The numbers that follow are not calculations or measurements: all are machine-learned estimates of what the specified method would give. Some random noise has been added.

At the ML-predicted r2SCAN+rVV10 level, the relaxed separation energy per unit area for Pt (001) in contact with SrMoO₄ (112) across an interface containing 7.4e14 atoms/cm² of magnesium (remark: this method failed a lab check: a work of adhesion's change between two substrates) is about 1.32 J m-2.
Method: ML-predicted r²SCAN; property: work of separation (relaxed, with the impurity staying on whichever surface gives the lower energy); structure: the Ag (001)/corundum-type Al₂O₃ (0001) interface with oxygen at an areal density of 4.1 nm^-2 (remark: not checked against measurements); value: 1.04 J m-2.
For Mo₂C (101) covered first with hydrogen impurities at 8.3e14 cm⁻² and then with Mo (110) (remark: this method has passed no lab check, and failed one on pairs that react), we find the ML-predicted r2SCAN+rVV10 relaxed work of separation (impurity left on the energetically preferred surface) to be 3.61 J m-2.
Next is the In (101)/VC (001) boundary decorated with 1/4 ML of carbon (remark: this method has passed no lab check, and failed one on pairs that react), where ML-predicted r2SCAN+rVV10 puts the interfacial work of separation at 1.3 J m-2.
Here the work of adhesion (energy per area to part the interface into relaxed surfaces, leaving the impurity where the energy is lower) for the interface between Zn (0001) and LiGaO₂ (100) containing 6.3e14 nitrogen atoms per square centimetre (remark: not checked against measurements) is given by ML-predicted r²SCAN as about 0.9 J m-2.
At the ML-predicted r²SCAN level, the work of separation for the TiAl (101)/La₂SiO₅ (1̄01) junction incorporating 10.4 fluorine atoms per square nanometre (remark: not checked against measurements) is about 0.2 J m-2.
For a system consisting of Ta₂Si (112) coated with Ba (110), with oxygen at 3.4 atoms per nm² at the boundary (remark: not checked against measurements), the ML-predicted r²SCAN impurity-modified work of separation is about 1.82 J m-2.
For the film-substrate work of separation (including relaxation, with the impurity remaining on the surface where it is more stable) of Ru (0001) on LaAlO₃ (101̄4) with 6.6 atoms/nm² of oxygen where the two meet (remark: not checked against measurements), ML-predicted r²SCAN yields about 1.0 J m-2.
